Compound  Method  Remark  Electron barrier [eV]
Hf2Ni on AlGaN2(0001)  ML-r2SCAN with HSE06 band edges  this method failed a lab check  0.89
ZrRuSi on InAlP2(001)  ML-r2SCAN with HSE06 band edges  this method failed a lab check  1.03
PtIn<sub>2</sub>/CdTe(110) contact  ML-r2SCAN with HSE06 band edges  this method failed a lab check  0.25
Sn on O-terminated diamond(111)  ML-r2SCAN with HSE06 band edges  this method failed a lab check  4.29
Ta<sub>3</sub>B<sub>4</sub>/Ge(110) contact  ML-r2SCAN with HSE06 band edges  this method failed a lab check  0.51
ZrNi2Ga on BP(001)  ML-r2SCAN with HSE06 band edges  this method failed a lab check  1.15
AuIn2 on InGaP2(110)  ML-r2SCAN with HSE06 band edges  this method failed a lab check  1.02
ScRh<sub>3</sub>/AlGaN<sub>2</sub>(0001) contact  ML-r2SCAN with HSE06 band edges  this method failed a lab check  2.21